Properties predicted by machine learning for known or invented materials (not simulated directly)

Formula  Symmetry  Theory  Bare plasma frequency ω_pl [eV]
La-Ru-Ir compound La5RuIr2  Cm  ML-DFT-r2SCAN  2.38
Nb6Ni4Ru3Pt2Pb9  P-62m  ML-DFT-r2SCAN  1.99